# ML estimates for known or invented materials (not simulated directly)

Q: What does ML-HSE06 give for K₃Mo₂At₉ in I4₁32, No. 214?
A: The high-frequency dielectric constant ε∞ is 4.93.

Task: estimate the ML-r2SCAN result for Au₂(Pd₂O₅)(PdO₃)₂ in C2/c, No. 15.
Answer: high-frequency dielectric constant ε∞ 11.6

Q: What does ML-r2SCAN give for Sm3NS3 in Pnma?
A: The high-frequency dielectric constant ε∞ is 6.52.

Task: estimate the ML-HSE06 result for BeSi₂F₁₀ in Pnma, No. 62.
Answer: high-frequency dielectric constant ε∞ 1.86

Q: What does ML-HSE06, on the structure from r²SCAN give for Gd₃LaO₆ in R-3, No. 148?
A: The high-frequency dielectric constant ε∞ is 3.74.

Q: What does ML-r2SCAN give for Hg2Zn2PSeOBr in Pc?
A: The high-frequency dielectric constant ε∞ (r2SCAN) is 6.39.

Task: estimate the ML-HSE06 result for La₄Ti₃O₁₂ in P2₁/c, No. 14.
Answer: high-frequency dielectric constant ε∞ 4.71

Q: What does ML-HSE06 give for Zn₂InRuO₆ in C2/c, No. 15?
A: The high-frequency dielectric constant ε∞ is 5.18.

Task: estimate the ML-r2SCAN result for PtSc2ZrO6 in Cmmm.
Answer: high-frequency dielectric constant ε∞ (r2SCAN) 5.73

Q: What does ML-r2SCAN give for ZrGe₂O₆ in Pbcn, No. 60?
A: The high-frequency dielectric constant ε∞ is 4.41.

Q: What does ML-r2SCAN give for K₂LiMnIn₃S₇ in R3, No. 146?
A: The high-frequency dielectric constant ε∞ (r2SCAN) is 4.59.

Task: estimate the ML-HSE06 result for CsGaHP₃O₁₀ in C2, No. 5.
Answer: high-frequency dielectric constant ε∞ 2.46

Q: What does ML-r²SCAN+U and HSE06 give for TiSc₇O₁₂ in P1, No. 1?
A: The high-frequency dielectric constant ε∞ is 4.14.

Q: What does ML-HSE06 give for Cs₂Te₂ in Pbam, No. 55?
A: The high-frequency dielectric constant ε∞ is 4.91.

Task: estimate the ML-HSE06 result for HVF₆ in R-3, No. 148.
Answer: high-frequency dielectric constant ε∞ 2.43

Q: What does ML-r²SCAN and r²SCAN+rVV10 give for Cd(AsF₆)₂ in P1, No. 1?
A: The high-frequency dielectric constant ε∞ is 2.10.

Task: estimate the ML-r2SCAN result for Sr₂PbSnTe₄ in R-3m, No. 166.
Answer: high-frequency dielectric constant ε∞ (r2SCAN) 10.4

Task: estimate the ML-HSE06 result for CsPdF₃ in Pm-3m, No. 221.
Answer: high-frequency dielectric constant ε∞ 3.14

Task: estimate the ML-r2SCAN result for SrMg₂As₂ in P-3m1, No. 164.
Answer: high-frequency dielectric constant ε∞ (r2SCAN) 7.46

Task: estimate the ML-r²SCAN+rVV10 and HSE06 result for Hg(AsF₆)₂ in P-1, No. 2.
Answer: high-frequency dielectric constant ε∞ 2.23

Q: What does ML-HSE06 give for NiCr₂HfO₆ in R3, No. 146?
A: The high-frequency dielectric constant ε∞ is 4.86.

Q: What does ML-PBEsol give for La₂In₃ScN₆ in P1, No. 1?
A: The high-frequency dielectric constant ε∞ is 8.3.

Q: What does ML-HSE06 give for Y₂Ti₂SnGe₂O₁₃ in Pm, No. 6?
A: The high-frequency dielectric constant ε∞ is 4.11.

Q: What does ML-r2SCAN give for Rb₂Pb(CO₃)₂ in R-3m, No. 166?
A: The high-frequency dielectric constant ε∞ is 2.95.

Q: What does ML-HSE06 give for calcium fluoride in P4₂/mnm, No. 136?
A: The high-frequency dielectric constant ε∞ is 1.93.

Task: estimate the ML-HSE06 result for CuMg₂InSe₄ in I-4, No. 82.
Answer: high-frequency dielectric constant ε∞ 5.66

Task: estimate the ML-HSE06 result for tricalcium tungstate in R3, No. 146.
Answer: high-frequency dielectric constant ε∞ 3.67

Q: What does ML-HSE06 give for ZnZrTeO₆ in P-31c, No. 163?
A: The high-frequency dielectric constant ε∞ is 3.94.

Task: estimate the ML-HSE06 result for Zn₂InCr₃S₈ in R-3m, No. 166.
Answer: high-frequency dielectric constant ε∞ 7.15

Task: estimate the ML-r2SCAN result for thulium phosphate in P2₁/c, No. 14.
Answer: high-frequency dielectric constant ε∞ 3.26

Task: estimate the ML-HSE06 result for La₄Sc₂B₄PbO₁₇ in P1, No. 1.
Answer: high-frequency dielectric constant ε∞ 3.84

Q: What does ML-r²SCAN and HSE06 give for AgAl₂F₇ in P-1, No. 2?
A: The high-frequency dielectric constant ε∞ is 2.12.